## LiVO3·H2O in P2_1/m, no. 11, (001) surface
ML-r2SCAN+rVV10 results
ionization energy: 7.22 eV

## amorphous Cu74Zr26 alloy
ML-r2SCAN meta-GGA results
remark: a learned potential made the glass; the modulus is about 15% above a fully relaxed glass's
Young's modulus E: 92 GPa

## Ni2Zr4O in Fd-3m, no. 227, Ni and Zr on each other's sites, charge: 0
ML-r2SCAN meta-GGA results
close anti-site pair energy: 2.26 eV

## double-layer SbNiTe5
ML-r2SCAN+rVV10 results
remark: this method failed a lab check
interfacial work of separation: 0.451 J/m²